A fitted model's guesses (not calculations)

formula; symmetry; system; theory; remark; result
Nb₃Se₄ on top of GaN(000-1); -; -; ML-r2SCAN; -; specific interfacial energy 1.5 J m⁻²
a-Si₀.₄₃Zr₀.₃₉In₀.₁₈O₁.₉₁; -; -; ML-r2SCAN; a learned potential made the glass; static relative permittivity 12
AcMnAsO6; P312; (10-10) surface, from the bulk band edges; ML-r2SCAN; -; ionization potential (IP) 6.9 eV
Mg6AgGa; I4/mmm; -; ML-r2SCAN; -; formation energy from the elements -0.1 eV/atom
Yb3Ge5 on SiGe(001); -; -; ML-r2SCAN with HSE06 band edges; this method failed a lab check; E_c − E_F at the interface 0.4 eV
a-V₀.₇Hf₀.₃O₂.₃₅–4H-SiC interface; -; -; ML-r2SCAN with hybrid band edges; "a learned potential made the glass; this method failed a lab check"; conduction band offset (V₀.₇Hf₀.₃O₂.₃₅ relative to 4H-SiC) -0.1 eV
SrMg3Ga2; C2/m; neutral Sr vacancy, Sr-rich; ML-r2SCAN; -; formation energy E_f 2.7 eV
Sr2YNbO6; P21/c; (001) surface; an ML model of the study of adsorption in HSE06 (starting from r2SCAN's structures); -; HSE06 adsorption energy of OH 0.9 eV